Machine-learning estimates, not calculations

We ran ML-predicted HSE06 on the As–Ga complex (As_Se–Ga_W) in 2H-tungsten diselenide (P6_3/mmc) and found that its complex binding energy for As_Se⁰ + Ga_W⁰ ⇌ (As_Se-Ga_W)⁰ (isolated defects minus complex) is 0.61 eV.
When the Ca–Cd complex (Ca_Hf–Cd_Hf) in monoclinic hafnium oxide (P2_1/c) is calculated with estimated HSE06, the complex binding energy for Ca_Hf⁰ + Cd_Hf²⁻ ⇌ (Ca_Hf-Cd_Hf)²⁻ (isolated defects minus complex) is 0.97 eV.
When the O–Li complex (O_S–Li_i) in tungstenite (tungsten disulfide) (P6_3/mmc) is calculated with ML-HSE06, the complex binding energy for O_S⁰ + Li_i⁺ ⇌ (O_S-Li_i)⁺ (isolated defects minus complex) is 0.06 eV.
We ran estimated HSE06 on the Ga–Mg complex (Ga_C–Mg_C) in C (carbon) (Fd-3m) and found that its complex binding energy for Ga_C⁻ + Mg_C⁺ ⇌ (Ga_C-Mg_C)⁰ (isolated defects minus complex) is 4.27 eV.
When the In–Y complex (In_Al–Y_Al) in AlN (aluminum nitride) is calculated with surrogate HSE06, the complex binding energy for E_F = E_v + E_g/2 (isolated defects minus complex) is -0.09 eV.
We ran ML-estimated HSE06 on the As–Fe complex (As_O–Fe_i) in bixbyite indium oxide (Ia-3) and found that its complex binding energy for As_O⁵⁺ + Fe_i²⁺ ⇌ (As_O-Fe_i)⁷⁺ (isolated defects minus complex) is -2.27 eV.
When the Ti–Mn complex (Ti_Hf–Mn_i) in zircon-type hafnium silicate is calculated with estimated HSE06, the complex binding energy for Ti_Hf⁰ + Mn_i³⁺ ⇌ (Ti_Hf-Mn_i)³⁺ (isolated defects minus complex) is 0.77 eV.
When Mg on Al's site next to S on O's site in θ-Al2O3 (C2/m) is calculated with surrogate HSE06, the complex binding energy for Mg_Al⁻ + S_O⁺ ⇌ (Mg_Al-S_O)⁰ (isolated defects minus complex) is 0.93 eV.
We ran ML-estimated HSE06 on P on Ge's site next to Se on Si's site in zinc-blende SiGe (F-43m) (an ordered alloy) and found that its complex binding energy for neutral defects (isolated defects minus complex) is 0.88 eV.
When the Cd–Mn complex (Cd_In–Mn_i) in InP (indium phosphide) is calculated with ML-HSE06, the complex binding energy for E_F = E_v + E_g/2 (isolated defects minus complex) is 0.77 eV.
When the Mg–vacancy complex (Mg_Ga–V_N) in GaN (gallium nitride) is calculated with ML-predicted HSE06, the complex binding energy for E_F = E_v + E_g/2 (isolated defects minus complex) is 0.95 eV.
We ran surrogate HSE06 on the Li–H complex (Li_B–H_i) in cubic boron arsenide (F-43m) and found that its complex binding energy for Li_B⁻ + H_i⁰ ⇌ (Li_B-H_i)⁻ (isolated defects minus complex) is 1.81 eV.